| Compound | Functional | Unrelaxed interfacial cleavage energy [J/m^2] |
|---|---|---|
| monolayer PtS2 on Bi(01-12) | ML-r2SCAN+rVV10 | 0.38 |